Surrogate-model predictions

compound, functional, remark, work of separation [J/m2]
hexagonal AlB₂ (101̄1) deposited on cubic ThRh₃ (110), surrogate r2SCAN+rVV10, -, 4.4
rhombohedral CaCN₂ (011̄2) deposited on cubic PbS (110), surrogate r2SCAN+rVV10, -, 0.4
cubic DyH₂ (111) deposited on cubic Cr₃Si (111), surrogate r2SCAN+rVV10, -, 3.1
cubic Pd (110) deposited on cubic Ag₂MoO₄ (110), surrogate r2SCAN+rVV10, this method failed a lab check: work of separation, 1.9
monoclinic Ir₄Si₅ (101̄) deposited on rhombohedral Sb (0001), surrogate r2SCAN+rVV10, -, 1
cubic ScPt₃ (100) deposited on tetragonal ZrO₂ (001), surrogate r2SCAN+rVV10, this method failed a lab check: work of separation, 2
P63/mmc AlTi4N3(0001) on F-43m AlSb(111)B, surrogate r2SCAN+rVV10, this method failed a lab check: work of separation, 3.4
TiSi₂ (001) (Cmcm) deposited on orthorhombic Ni₃B (001), surrogate r2SCAN+rVV10, -, 4.2
orthorhombic TaNi₃ (010) deposited on trigonal Sb₂Te (0001), surrogate r2SCAN+rVV10, -, 2.7
monoclinic MgV₂O₆ (001) deposited on cubic K₂Te (110), surrogate r2SCAN+rVV10, -, 0.4
Fm-3m NaF(100) on P212121 Ag2GeO3(001), surrogate r2SCAN+rVV10, -, 0.5
tetragonal NbGa₃ (001) deposited on cubic Nb₃Pt (100), surrogate r2SCAN+rVV10, -, 4.2